# Neural-network predictions for materials that may not exist (not calculations)

Compound  Symmetry  Functional  max. longitudinal piezo voltage constant g [mV m/N]
LaBi(AsO4)2  I-4m2  ML-r2SCAN  60
BaAl2As2O7  R32  ML-r2SCAN  73
BiHfS4  Pnc2  ML-r2SCAN+U and HSE06  55
BaCu2SiSeS3  P1  ML-r2SCAN  137
Al7GaN8  Pca2_1  ML-r2SCAN  50
SrNbVSe6  P3  ML-r2SCAN  121
YNb3O9  C2  ML-r2SCAN  92
Ag2GeTe2Se  Cmc2_1  ML-r2SCAN+rVV10 and r2SCAN  34
Ge2P2S6  Pc  ML-r2SCAN+rVV10 and r2SCAN  297
KScSi4S10  I-42d  ML-r2SCAN+rVV10 and r2SCAN  50
LiPN2  I-42d  ML-r2SCAN  29
HgZnSe2  I-42d  ML-r2SCAN+rVV10 and r2SCAN  32
TePS2  P1  ML-r2SCAN+rVV10 and r2SCAN  296
BaMgSnF6  I4  ML-r2SCAN  140
La4MnOSe6  P63mc  ML-r2SCAN and PBEsol+U  44
BiZn2SbO6  R3  ML-r2SCAN  68
MgGaAlS2Se2  P1  ML-r2SCAN+rVV10 and r2SCAN  59
CoFe2S3  Imm2  ML-r2SCAN+rVV10 and r2SCAN  32
Al5AgHg2Te4As2Se3  I-42m  ML-r2SCAN+rVV10 and r2SCAN  31
Nd4MnOS6  P63mc  ML-r2SCAN and PBEsol+U  50
Na3Ba3GaP4  P6_3mc  ML-r2SCAN+rVV10 and r2SCAN  45
Sr4ZrCrSeO11  P4_2mc  ML-r2SCAN and HSE06  58
MgHg2CdS4  I-42m  ML-r2SCAN+rVV10 and r2SCAN  105
Sc3MoO6(BO3)  P6_3  ML-r2SCAN  42
Rb4V4SiTe4S8  F-43m  ML-r2SCAN+U and PBEsol+U  56
ZnInGaSe4  I-4  ML-r2SCAN+rVV10 and r2SCAN  33
CdGa2Sn7S18  I-42d  ML-r2SCAN+rVV10 and r2SCAN  23
La7Ti3SnO19  P2_1  ML-r2SCAN and HSE06  26
PbReO4Cl  Pmn2_1  ML-r2SCAN  270
GeS2  I-42d  ML-r2SCAN+rVV10 and r2SCAN  27
ScGa2Sb3  Cmc21  ML-r2SCAN  26
Sr3Gd4O9  R3  ML-r2SCAN and HSE06  26